Output of a DFT surrogate for materials that may not exist (not simulated directly).

When La4In3Ag2Au (I-4) is calculated with ML-DFT-r2SCAN, the predicted band gap is 0.0 eV.
We ran ML-r²SCAN+rVV10 with HSE06 band edges on P-3m1 CaMg2N2(10-11) on Cmcm Sr2Ta2O7(010) and found that its valence offset (film less substrate) is 3.6 eV.
We ran ML-DFT-r2SCAN on ordered Mo0.4W0.6Sn2 (Cccm) and found that its bulk modulus is 122 GPa.
We ran ML-r²SCAN+rVV10 on Mg3 Sb4 Se13 Sn3 Te2 (P63/m) and found that its hole mass is 0.7 m_e.
When I on S's site in SmPS4 (P-4c2) (in the growth that favours it most) is calculated with ML-r²SCAN with HSE06 band edges (remark: further charges may be stable), the formation energy with Fermi level in mid gap is 1.9 eV.
When a dilute Ba solute in Ag (Fm-3m) is calculated with ML-DFT-r2SCAN, the heat of solution from its element is 1.1 eV.
When a Td-MoTe2 contact to ML GeS is calculated with ML-r²SCAN+rVV10 with HSE06 band edges (remark: this method failed a lab check), the electron barrier is 1.6 eV.
We ran ML-DFT-r2SCAN on a stack with a mixed oxide of terbium (75%) and tungsten (25%) between amorphous SiO2 and amorphous HfO2 (remark: a learned potential made the glass; this method failed a lab check; the HfO2 is largely crystalline) and found that its threshold shift is -0.29 V.